# Learned estimates of DFT results for real and hypothetical materials (not simulated directly)

We ran ML-DFT-HSE06 on YScTe5Pd3S3 (space group Cm) and found that its formation energy per atom is -0.92 eV/atom.
When CaSc2ReP3O7 (space group P2/c) is calculated with ML-DFT-r2SCAN, the formation energy per atom is -2.58 eV/atom.